Machine-learning estimates, not calculations

orthorhombic MgSiN2(120) covered by trigonal CdAs2O6(10-11)
functional: estimated r2SCAN+rVV10
work of separation: 1.89 J/m²

cubic Ir(100) covered by kagome CoSn(20-21)
functional: estimated r2SCAN+rVV10
work of separation: 4.22 J/m²

cubic ScAl3(110) covered by orthorhombic W2C(101)
functional: estimated r2SCAN+rVV10
work of separation: 4.11 J/m²

tetragonal KN3(001) covered by cubic Ir3Ge7(100)
functional: estimated r2SCAN+rVV10
remark: this method failed a lab check: work of separation
work of separation: 0.71 J/m²

Fd-3m NdPt2(110) on Fm-3m K2PdCl6(110)
functional: estimated r2SCAN+rVV10
remark: this method failed a lab check: work of separation
work of separation: 2.04 J/m²

orthorhombic Mo2C(101) covered by orthorhombic NbB(001)
functional: estimated r2SCAN+rVV10
work of separation: 4.86 J/m²

Pnnm PtO2(010) on Fm-3m SrS(100)
functional: estimated r2SCAN+rVV10
work of separation: 1 J/m²

film of Ce(111) on InTaO4(−111) (wolframite structure)
functional: estimated r2SCAN+rVV10
remark: this method failed a lab check: a work of adhesion's change between two substrates
work of separation: 2.74 J/m²

orthorhombic InVO4(010) covered by cubic BaMoO3(111)
functional: estimated r2SCAN+rVV10
remark: this method failed a lab check: work of separation
work of separation: 2.53 J/m²

fluorite-type NiSi2(111) covered by orthorhombic FeAl6(001)
functional: estimated r2SCAN+rVV10
work of separation: 2.63 J/m²

rhombohedral CaUO4(01-12) covered by hexagonal SrP(10-10)
functional: estimated r2SCAN+rVV10
work of separation: 1.56 J/m²

orthorhombic Sr3GeO(010) covered by orthorhombic Co2Si(100)
functional: estimated r2SCAN+rVV10
remark: this method failed a lab check: work of separation
work of separation: 1.74 J/m²

hexagonal perovskite Ba5Nb4O15(0001) covered by hexagonal ZrNi3(0001)
functional: estimated r2SCAN+rVV10
remark: this method failed a lab check: work of separation
work of separation: 1.06 J/m²

rhombohedral TlErS2(0001) covered by M'-GdTaO4(010)
functional: estimated r2SCAN+rVV10
work of separation: 0.25 J/m²

Pnnm CuSe2(010) on P4/mmm TiAl(001)
functional: estimated r2SCAN+rVV10
work of separation: 4.28 J/m²

Fddd RuAl2(111) on Ia-3 Pr2O3(110)
functional: estimated r2SCAN+rVV10
work of separation: 1.74 J/m²